Values estimated by a neural network for known or invented materials (not simulated directly).

Formula & Space group & Theory & Remark & Result \\
\hline
P-3m1 TiSe2 (0001) on top of P21/c Ca3WO6 (010) & - & ML-r2SCAN+rVV10 & this method failed a lab check & work of interfacial separation 0.40 J/m^2 \\
a-Si–Ta–Mg–O (18.3 at.% Si, 8.3 at.% Ta, 8 at.% Mg and 65.4 at.% O) & - & ML-r2SCAN & a learned potential made the glass & formation energy per atom -2.93 eV atom⁻¹ \\
MoSeSO8 & Cm & ML-HSE06 & - & static dielectric constant ε_0 12.4 \\
trigonal Ta3Nb3CoRh5 & No. 157 & ML-r2SCAN & - & formation energy per atom -0.41 eV atom⁻¹ \\